Properties predicted by machine learning for materials that may not exist (not simulated directly).

[ML-r²SCAN] Ba2ZnAl5 in Cmcm: DOS(EF) = 0.370 per eV per atom
[ML-r²SCAN] RaScZn2Ga in P-4m2: DOS(EF) = 0.555 per eV per atom
[ML-r²SCAN] tetragonal In2Rh2Y in P4/mbm, no. 127: DOS(EF) = 0.454 per eV per atom
[ML-r²SCAN] orthorhombic La12MgNi5 in Immm, no. 71: DOS(EF) = 0.95 per eV per atom
[ML-r²SCAN] cubic PdPt4Ti in F-43m, no. 216: DOS(EF) = 0.698 per eV per atom
[ML-r²SCAN] cubic La7Sb in Fm-3m, no. 225: DOS(EF) = 1.11 per eV per atom
[ML-r²SCAN] monoclinic InPdTi2 in P2_1/m, no. 11: DOS(EF) = 0.553 per eV per atom
[ML-r²SCAN] orthorhombic Fe4Ge4La3 in Immm, no. 71: DOS(EF) = 0.603 per eV per atom
[ML-r²SCAN] Zr6RhCo5 in Cmmm: DOS(EF) = 0.577 per eV per atom
[ML-r²SCAN] HfNb5Zn6 in Cmmm: DOS(EF) = 0.376 per eV per atom
[ML-r²SCAN] HfTi7Ga4Si4 in P21/c: DOS(EF) = 0.512 per eV per atom
[ML-r²SCAN] TaMg4Ge2Si8 in I4/mmm: DOS(EF) = 0.301 per eV per atom
[ML-r²SCAN] CrHfPd4Si2 in Amm2: DOS(EF) = 0.377 per eV per atom
[ML-r²SCAN] orthorhombic Hf5Ru8Zr5 in Amm2, no. 38: DOS(EF) = 0.376 per eV per atom
[ML-r²SCAN] tetragonal Al16HfNi8Zr in I4/mmm, no. 139: DOS(EF) = 0.360 per eV per atom
[ML-r²SCAN] Zr2Nb2Pd in I4/mmm: DOS(EF) = 0.87 per eV per atom
[ML-r²SCAN] orthorhombic FeIrN2 in Pmc2_1, no. 26: DOS(EF) = 0.342 per eV per atom
[ML-r²SCAN] Ba2Y3Al5Si6Au23 in P4/mmm: DOS(EF) = 0.348 per eV per atom
[ML-r²SCAN] cubic Al7Ta2Zr2 in Fd-3m, no. 227: DOS(EF) = 0.388 per eV per atom
[ML-r²SCAN] orthorhombic Pt2Rh3Y2 in Cmcm, no. 63: DOS(EF) = 0.652 per eV per atom
[ML-r²SCAN] monoclinic Al9Mg2Pt3 in C2/c, no. 15: DOS(EF) = 0.164 per eV per atom
[ML-r²SCAN] tetragonal RhTaV in P4mm, no. 99: DOS(EF) = 0.694 per eV per atom
[ML-r²SCAN] rhombohedral Ni2Ta3Th in R3m, no. 160: DOS(EF) = 0.97 per eV per atom
[ML-r²SCAN+U] trigonal Ba3Ca4Cu6O17Ru2 in P3m1, no. 156: DOS(EF) = 0.116 per eV per atom
[ML-r²SCAN] monoclinic Ru6SnY in P2_1/m, no. 11: DOS(EF) = 0.88 per eV per atom
[ML-r²SCAN] monoclinic Mn3Pt4Ti2 in C2/m, no. 12: DOS(EF) = 0.496 per eV per atom
[ML-r²SCAN] Sc3RuGe3 in Pnma: DOS(EF) = 0.464 per eV per atom
[ML-r²SCAN] triclinic Ce4Cu3In3Mg7N5 in P1, no. 1: DOS(EF) = 0.351 per eV per atom
[ML-r²SCAN] orthorhombic Dy3Ir3Pd3Ru3Ta4 in Pmmm, no. 47: DOS(EF) = 0.476 per eV per atom
[ML-r²SCAN] Ni2GeSe3 in Imm2: DOS(EF) = 0.593 per eV per atom
[ML-r²SCAN+rVV10] tetragonal CeIn2Se in I4_1/amd, no. 141: DOS(EF) = 0.556 per eV per atom
[ML-r²SCAN] tetragonal GaMn2Pt9 in P4/mmm, no. 123: DOS(EF) = 0.74 per eV per atom